Properties predicted by machine learning for known or invented materials (not first-principles results).

Formula  Space group  Method  Young's modulus [GPa]
tetragonal Cr₄Fe₁₁H₁₅  I4/m  ML-DFT-r2SCAN  173